Machine-learning estimates, not calculations

ML-estimated r2SCAN+rVV10 gives PdGa (100) on a ZnF2 (100) substrate (remark: this method failed a lab check: work of separation) a work of separation per unit area of 0.6 J m⁻².
ML-estimated r2SCAN+rVV10 gives Pt2Te3 (0001) on a LaBr3 (10-10) substrate (remark: this method failed a lab check: work of separation) a work of separation per unit area of 0.23 J m⁻².
ML-estimated r2SCAN+rVV10 gives NbAs2 (20-1) on a Rh (111) substrate a work of separation per unit area of 3.51 J m⁻².
ML-estimated r2SCAN+rVV10 predicts that NbIr (110) on a ZrRh3 (110) substrate has a work of separation per unit area of 5.15 J m⁻².
ML-estimated r2SCAN+rVV10 gives Zr5Te4 (110) on a Bi2Ti4O11 (100) substrate (remark: this method failed a lab check: work of separation) a work of separation per unit area of 0.7 J m⁻².
ML-estimated r2SCAN+rVV10 predicts that Ba3TiS5 (001) on a monoclinic Ga2O3 (100) substrate has a work of separation per unit area of 0.76 J m⁻².
ML-estimated r2SCAN+rVV10 predicts that I4/mmm MoSi2(110) on F-43m GaAs(111)A (remark: this method failed a lab check: work of separation) has a work of separation per unit area of 1.51 J m⁻².
ML-estimated r2SCAN+rVV10 predicts that Co2FeAl (111) on a Ga2Te5 (100) substrate (remark: this method failed a lab check: work of separation) has a work of separation per unit area of 2.29 J m⁻².
ML-estimated r2SCAN+rVV10 predicts that LaAlO3 (10−14) (rhombohedral perovskite type) covered by La (001) (remark: this method failed a lab check: a work of adhesion's change between two substrates) has an interface separation energy of 1.52 J m⁻².
ML-estimated r2SCAN+rVV10 predicts that hexagonal Co (0001) on an Ag (111) substrate has a work of separation per unit area of 2.63 J m⁻².
ML-estimated r2SCAN+rVV10 predicts that Ti-terminated Ti2GaC (0001) (211 MAX type) covered by NiAl (110) (remark: this method has passed no lab check, and failed one on pairs that react) has an interface separation energy of 4.21 J m⁻².
ML-estimated r2SCAN+rVV10 gives TaIr3 (111) on a Ta2C (0001) substrate a work of separation per unit area of 6.13 J m⁻².
ML-estimated r2SCAN+rVV10 predicts that HfB2 (0001) on a SiTe2 (0001) substrate has a work of separation per unit area of 2.97 J m⁻².
ML-estimated r2SCAN+rVV10 gives Fm-3m BaF2(110) on Cmc21 Rb2S3(100) a work of separation per unit area of 0.28 J m⁻².
ML-estimated r2SCAN+rVV10 gives YB2 (11-20) on a Hf3AlN (010) substrate a work of separation per unit area of 3.08 J m⁻².
ML-estimated r2SCAN+rVV10 gives P6/mmm LaGa2(0001) on P312 SrGeTeO6(11-22) (remark: this method failed a lab check: work of separation) a work of separation per unit area of 3.96 J m⁻².